ML-GGA-PBEsol gives the NiTh(111) surface (space group Pmma) a work function Φ of 3.20 eV.